Surrogate-model predictions

{"formula": "monoclinic ZrO2", "case": "single Al atom replacing Zr next to a single O interstitial", "xc": "ML-estimated HSE06", "neutral-state association energy [eV]": 1.16}
{"formula": "monoclinic HfO2", "sg": "P21/c", "case": "complex of Lu substituting for Hf and an extra, interstitial O atom", "xc": "ML-estimated HSE06", "binding energy when E_F lies at the host's own trapped hole's level [eV]": 0.55}
{"formula": "4H-SiC", "case": "Sn in place of one C atom paired with a Li_i interstitial", "xc": "ML-HSE06", "remark": "shallow levels aren't counted", "transition level above valence band (+1/-1) [eV]": 3.04}
{"formula": "Au", "case": "Sb_Au-V_Au pair, fcc", "xc": "estimated r2SCAN", "migration barrier [eV]": 0.55}